Approximate values from a learned model for materials that may not exist (not simulated directly).

Within ML-r2SCAN, YMg₂Cu₂ [I4/mmm, tetragonal] is found to have an interband ε2 (1.25 eV) of 16.5. Within ML-r2SCAN, Ni2CoCu [P4/mmm] is found to have an interband ε2 (1.25 eV) of 32.5. Zr₄Hg₅O [C2/m, monoclinic] was studied in ML-r²SCAN+rVV10, where its interband ε2 (1.25 eV) equals 28.5. Zn₂Al₂In [Immm, orthorhombic] was studied in ML-r2SCAN, where its interband ε2 (1.25 eV) equals 54.1. TaGa₁₂Al₃ [R3, rhombohedral] was studied in ML-r2SCAN, where its interband ε2 (1.25 eV) equals 71. Within ML-r2SCAN, Pd₈Ge₂Bi [I2₁2₁2₁, orthorhombic] is found to have an interband ε2 (1.25 eV) of 28.1. Li₆Mn₂Zn₂PdO [Cmm2, orthorhombic] was studied in ML-r2SCAN, where its interband ε2 (1.25 eV) equals 23.2. Within ML-r2SCAN, Mn₄NiPt₅ [P4/mmm, tetragonal] is found to have an interband ε2 (1.25 eV) of 34.4. V₂IrAu [R-3m, rhombohedral] was studied in ML-r2SCAN, where its interband ε2 (1.25 eV) equals 39.2. YAg₃V [P2₁/m, monoclinic] was studied in ML-r2SCAN, where its interband ε2 (1.25 eV) equals 30.9. Within ML-r2SCAN, Y₂TiPt₃Si₄ [Pmma, orthorhombic] is found to have an interband ε2 (1.25 eV) of 24.0. Y₂RhIn₃ [R-3m, rhombohedral] was studied in ML-r2SCAN, where its interband ε2 (1.25 eV) equals 22.7. Ca₂Rh [Pnma, orthorhombic] was studied in ML-r2SCAN, where its interband ε2 (1.25 eV) equals 20.9. AuRuSiP₂ [I-4m2, tetragonal] was studied in ML-r2SCAN, where its interband ε2 (1.25 eV) equals 16.0. KSc₆Sn₂C₆N [Fm-3m, cubic] was studied in ML-r2SCAN, where its interband ε2 (1.25 eV) equals 11.1. ZnGa₈Si₃Ni₁₂ [I-4m2, tetragonal] was studied in ML-r2SCAN, where its interband ε2 (1.25 eV) equals 19.6. Y₂GeSe [I4₁/amd, tetragonal] was studied in ML-r²SCAN+rVV10, where its interband ε2 (1.25 eV) equals 13.2. Sr₂Zn₅O₉ [P4/mmm, tetragonal] was studied in ML-r2SCAN, where its interband ε2 (1.25 eV) equals 3.56. CoPd₉Pt₂ [C2, monoclinic] was studied in ML-r2SCAN, where its interband ε2 (1.25 eV) equals 42.8. TaTi₂Au [Pmmn, orthorhombic] was studied in ML-r2SCAN, where its interband ε2 (1.25 eV) equals 39.6. Within ML-r²SCAN+rVV10, ordered Y₂LaTe₀.₅Se₀.₅ [P2/m, monoclinic] is found to have an interband ε2 (1.25 eV) of 23.3. Within ML-r2SCAN, Ta26Nb3Ru15Pt3 [P-4] is found to have an interband ε2 (1.25 eV) of 36.2. Within ML-r2SCAN, Ca2Zn3Mn8 [C2/m] is found to have an interband ε2 (1.25 eV) of 28.6. Ca4W2In5 [P2/m] was studied in ML-r2SCAN, where its interband ε2 (1.25 eV) equals 26.9.